Source of all values: a machine-learned model estimating the named method's output, not calculations or measurements. Some random noise has been added.

The estimated r²SCAN best-site segregation energy (interface minus semiconductor interior) for a substitutional Sb atom at the buried interface of ScNiSi-covered Si(001) (remark: an idealized interface) is -0.72 eV.
The estimated HSE number for the complex binding energy for neutral pair from neutral constituents (positive if bound) of a Cr–Al defect pair (Cr_In–Alᵢ) in CuAu-I ordered In₀.₅Ga₀.₅As (P4̄m2, tetragonal, ordered alloy) is 1.20 eV.
The short answer is that the estimated HSE association energy (energy cost of separating the pair) for neutral defects for a pair made of an Al interstitial defect and As-site N in zincblende boron arsenide is about 3.2 eV.
Entry for Hf(Si)–v(C) in 4H-CSi: estimated HSE binding energy (positive if they attract) (between neutral defects) = 2.0 eV.
With exchange and correlation described by estimated r2SCAN+rVV10, the separation energy per unit area (after relaxation, impurity kept on the side that minimizes the energy) for TiAl(101) bonded to TaN-terminated Ta2N(11-21) (ε-Fe2N structure) with 1/2 ML of Cr in between (remark: this method has passed no lab check, and failed one on pairs that react) is 4.1 J m-2.
The estimated r2SCAN+rVV10 number for the interfacial work of separation (both surfaces relaxed, impurity retained by the one that binds it more strongly) of Zn(0001) on LaScO3(100) (orthorhombic perovskite structure) with B at a coverage of 0.45 ML where the two meet (remark: this method failed a lab check: a work of adhesion's change between two substrates) is 1.0 J m-2.
Modelling an overlayer of Pt(001) on HfO2(101) (tetragonal zirconia structure) with C at a coverage of 0.60 ML at the buried interface (remark: not checked against measurements) with estimated r²SCAN, one finds that the relaxed work of separation is about 0.9 J m-2.
The table lists the estimated r²SCAN segregation energy (energy change on moving the dopant from inside the semiconductor to its most stable interface site) for an extra Sc atom between lattice sites sitting between the ScGa2 film and the SiGe(001) surface (remark: an idealized interface) as -2.25 eV.
Result for a single Mn interstitial placed at the Ga-on-Si(111) interface (remark: an idealized interface), estimated r²SCAN level, best-site segregation energy: about -1.6 eV.
In the case of interstitial F next to interstitial N in MgO (Fm-3m), the binding energy (positive if they attract) (between neutral defects) from estimated HSE is 1.32 eV.
System: the F interstitial at the SiGe(001) face beneath a layer of Tm (hcp) (remark: an idealized interface); functional: estimated r²SCAN; segregation energy (energy change on moving the dopant from inside the semiconductor to its most stable interface site): -2.97 eV.
